ML estimates (not calculations):

When a purple plague/Ga2AsP(001) Schottky contact is calculated with ML-DFT-r2SCAN, the interface energy is 0.94 J/m².